Calculated results with some random noise added

At the approximate HSE06 level, F on O's site next to Y on Hf's site in ferroelectric orthorhombic HfO2 shows a +1/0 thermodynamic level (from VBM) of 0.76 eV.